Formula; Space group; Method; Result
SnS3(001) surface; P21/m; ML-r2SCAN; adsorption energy of N by r2SCAN 1.96 eV
Ag2Au2Li3(10-17) surface; R-3m; ML-RPBE; adsorption energy of H by RPBE -0.02 eV
TiSnO4(102) surface; P-1; ML-RPBE; adsorption energy of C by RPBE 3.83 eV
Heusler SnTiRh2(110) surface; -; ML-RPBE; adsorption energy of H by RPBE -0.43 eV